P63/mmc MnTe(0001) on P-3m1 La2O3(0001) by ML-r2SCAN+rVV10 with HSE06 band edges => valence band offset Ev(MnTe) − Ev(La2O3) 0.70 eV
SrMnAm2S5 (#140) by ML-DFT-r2SCAN => formation energy per atom -1.89 eV per atom
non-crystalline Si–Ba–Y–O–N (27.7 at.% Si, 5.2 at.% Ba, 4.1 at.% Y, 55.4 at.% O and 7.6 at.% N) by ML-r2SCAN+rVV10 (remark: a learned potential made the glass) => E_form -2.89 eV per atom
Sr3Ga4O9 (#2) by ML-PBE0 => predicted E_gap 5.42 eV
amorphous Ga19Sn5Te76 by ML-r2SCAN+rVV10 (remark: a learned potential made the glass) => E_form -0.10 eV per atom
Ir (#229), dilute-limit Al incorporation by ML-DFT-r2SCAN => solution energy relative to the elemental solute -1.78 eV
InSe(0001) [P-6m2] with a MAX-phase Ti2AlN(0001) overlayer, lattice match 2 by ML-r2SCAN+rVV10 with HSE06 band edges (remark: this method failed a lab check) => barrier height ΦBn 0.67 eV
NdRhTe (#194) by ML-DFT-r2SCAN => formation energy per atom -1.13 eV per atom
Au, dilute-limit Mg incorporation by ML-DFT-r2SCAN => solution energy relative to the elemental solute -1.63 eV
Ag3VSe4 (#215) by ML-r2SCAN+rVV10 => bulk modulus B0 22.5 GPa
rhombohedral KNdTe2(10-14)/monoclinic HfZrO4(001) [ferroelectric hafnia (100)] heterostructure by ML-r2SCAN+rVV10 with HSE06 band edges (remark: 4f levels left out) => valence band offset Ev(KNdTe2) − Ev(HfZrO4) 3.51 eV
Tb3Au3Sb4 (I-43d), (110) surface by ML-DFT-r2SCAN (remark: 4f levels left out) => E_vac − E_VBM 4.69 eV